At the ML-HSE06 + spin-orbit coupling level, the CdMgS (25% Cd)/Si₀.₀₆₂₅Ge₀.₈₇₅Sn₀.₀₆₂₅ heterojunction, (001) orientation, at the in-plane lattice constant of GaAs (remark: this method failed a lab check) shows a VBM of Cd₀.₂₅Mg₀.₇₅S relative to Si₀.₀₆₂₅Ge₀.₈₇₅Sn₀.₀₆₂₅ of -2.47 eV.
According to ML-HSE06 + spin-orbit coupling, Si0.8125Ge0.1875/Si0.90625Sn0.09375 on Si(110) (remark: this method failed a lab check) has a VBM of Si₀.₈₁₂₅Ge₀.₁₈₇₅ relative to Si₀.₉₀₆₂₅Sn₀.₀₉₃₇₅ of -0.22 eV.
At the ML-HSE06 + spin-orbit coupling level, the In₀.₁₂₅Al₀.₈₇₅As₀.₈₇₅P₀.₁₂₅/In₀.₅Al₀.₁₂₅Ga₀.₃₇₅As₀.₂₅P₀.₇₅ heterojunction, (001) orientation, at the in-plane lattice constant of InP (remark: this method failed a lab check) shows a VBM of In₀.₁₂₅Al₀.₈₇₅As₀.₈₇₅P₀.₁₂₅ relative to In₀.₅Al₀.₁₂₅Ga₀.₃₇₅As₀.₂₅P₀.₇₅ of -0.11 eV.
According to ML-HSE06 + spin-orbit coupling, the AlAsP (81.25% P)/AlP heterojunction, (110) orientation, at the in-plane lattice constant of Ge (remark: this method failed a lab check) has a VBM of AlAs₀.₁₈₇₅P₀.₈₁₂₅ relative to AlP of 0.09 eV.
At the ML-HSE06 + spin-orbit coupling level, the SiGe (28.125% Ge)/Si₀.₇₁₈₇₅Ge₀.₂₅Sn₀.₀₃₁₂₅ heterojunction, (001) orientation, at the in-plane lattice constant of Si₀.₇₅Ge₀.₂₅ (remark: this method failed a lab check) shows a VBM of Si₀.₇₁₈₇₅Ge₀.₂₈₁₂₅ relative to Si₀.₇₁₈₇₅Ge₀.₂₅Sn₀.₀₃₁₂₅ of -0.08 eV.
At the ML-HSE06 + spin-orbit coupling level, the InAsP (62.5% P)/Al₀.₁₂₅Ga₀.₈₇₅As₀.₀₆₂₅Sb₀.₉₃₇₅ heterojunction, (001) orientation, at the in-plane lattice constant of GaSb (remark: this method failed a lab check) shows a VBM of InAs₀.₃₇₅P₀.₆₂₅ relative to Al₀.₁₂₅Ga₀.₈₇₅As₀.₀₆₂₅Sb₀.₉₃₇₅ of -0.63 eV.
At the ML-HSE06 + spin-orbit coupling level, the AlGaAs (12.5% Al)/MgSSe (68.75% Se) heterojunction, (001) orientation, at the in-plane lattice constant of GaAs (remark: this method failed a lab check) shows a VBM of Al₀.₁₂₅Ga₀.₈₇₅As relative to MgS₀.₃₁₂₅Se₀.₆₈₇₅ of 1.90 eV.
According to ML-HSE06 + spin-orbit coupling, the ZnCdSe (43.75% Zn)/InGaP (68.75% In) heterojunction, (001) orientation, at the in-plane lattice constant of InP (remark: this method failed a lab check) has a VBM of Zn₀.₄₃₇₅Cd₀.₅₆₂₅Se relative to In₀.₆₈₇₅Ga₀.₃₁₂₅P of -0.46 eV.
According to ML-HSE06 + spin-orbit coupling, the InAsP (6.25% P)/CdMgSe (37.5% Cd) heterojunction, (110) orientation, at the in-plane lattice constant of In₀.₇₅Al₀.₂₅P (remark: this method failed a lab check) has a VBM of InAs₀.₉₃₇₅P₀.₀₆₂₅ relative to Cd₀.₃₇₅Mg₀.₆₂₅Se of 1.53 eV.
According to ML-HSE06 + spin-orbit coupling, the In₀.₈₁₂₅Ga₀.₁₈₇₅As₀.₆₈₇₅P₀.₃₁₂₅/Al₀.₃₁₂₅Ga₀.₆₈₇₅As₀.₈₁₂₅Sb₀.₁₈₇₅ heterojunction, (001) orientation, at the in-plane lattice constant of InP (remark: this method failed a lab check) has a VBM of In₀.₈₁₂₅Ga₀.₁₈₇₅As₀.₆₈₇₅P₀.₃₁₂₅ relative to Al₀.₃₁₂₅Ga₀.₆₈₇₅As₀.₈₁₂₅Sb₀.₁₈₇₅ of -0.20 eV.
According to ML-HSE06 + spin-orbit coupling, the In₀.₅Al₀.₅As₀.₅₆₂₅P₀.₄₃₇₅/Al₀.₆₂₅Ga₀.₃₇₅As₀.₃₇₅Sb₀.₆₂₅ heterojunction, (001) orientation, at the in-plane lattice constant of ZnTe (remark: this method failed a lab check) has a VBM of In₀.₅Al₀.₅As₀.₅₆₂₅P₀.₄₃₇₅ relative to Al₀.₆₂₅Ga₀.₃₇₅As₀.₃₇₅Sb₀.₆₂₅ of -0.48 eV.
According to ML-HSE06 + spin-orbit coupling, the Hg₀.₀₆₂₅Zn₀.₉₃₇₅S₀.₈₁₂₅Te₀.₁₈₇₅/ZnSeTe (25% Te) heterojunction, (001) orientation, at the in-plane lattice constant of GaAs (remark: this method failed a lab check) has a VBM of Hg₀.₀₆₂₅Zn₀.₉₃₇₅S₀.₈₁₂₅Te₀.₁₈₇₅ relative to ZnSe₀.₇₅Te₀.₂₅ of -0.36 eV.
At the ML-HSE06 + spin-orbit coupling level, the CdMgSe (62.5% Cd)/InGaSb (18.75% In) heterojunction, (001) orientation, at the in-plane lattice constant of GaSb (remark: this method failed a lab check) shows a VBM of Cd₀.₆₂₅Mg₀.₃₇₅Se relative to In₀.₁₈₇₅Ga₀.₈₁₂₅Sb of -1.79 eV.
According to ML-HSE06 + spin-orbit coupling, the GaAsSb (12.5% Sb)/InAlAs (25% In) heterojunction, (001) orientation, at the in-plane lattice constant of In₀.₅Al₀.₅As (remark: this method failed a lab check) has a VBM of GaAs₀.₈₇₅Sb₀.₁₂₅ relative to In₀.₂₅Al₀.₇₅As of 0.59 eV.
According to ML-HSE06 + spin-orbit coupling, ZnSe0.5625Te0.4375/MgS0.25Se0.75 on InP(110) (remark: this method failed a lab check) has a VBM of ZnSe₀.₅₆₂₅Te₀.₄₃₇₅ relative to MgS₀.₂₅Se₀.₇₅ of 1.51 eV.
According to ML-HSE06 + spin-orbit coupling, the InAsP (62.5% P)/In₀.₄₃₇₅Al₀.₃₇₅Ga₀.₁₈₇₅As heterojunction, (001) orientation, at the in-plane lattice constant of InAs (remark: this method failed a lab check) has a VBM of InAs₀.₃₇₅P₀.₆₂₅ relative to In₀.₄₃₇₅Al₀.₃₇₅Ga₀.₁₈₇₅As of -0.14 eV.